melt-quenched amorphous S-Si-Se-Te (20 at.% Si, 18 at.% Se and 5 at.% Te, balance S) / ML-r²SCAN+rVV10 (remark: a learned potential made the glass) / formation energy: -0.33 eV/atom
melt-quenched amorphous tin gallium tantalum indium oxide (Sn₀.₅₇Ga₀.₂₃Ta₀.₁₂In₀.₀₈O₁.₉₀₅) / ML-r²SCAN+rVV10 (remark: a learned potential made the glass) / formation energy: -1.97 eV/atom
melt-quenched amorphous aluminum magnesium silicon boron oxide (Al₀.₆₂Mg₀.₁₈Si₀.₁₅B₀.₀₅O₁.₄₈₅) / ML-r²SCAN+rVV10 (remark: a learned potential made the glass) / formation energy: -3.10 eV/atom
melt-quenched amorphous aluminum tantalum yttrium oxide (Al₀.₆Ta₀.₂₈Y₀.₁₂O₁.₇₈) / ML-r²SCAN+rVV10 (remark: a learned potential made the glass) / formation energy: -3.24 eV/atom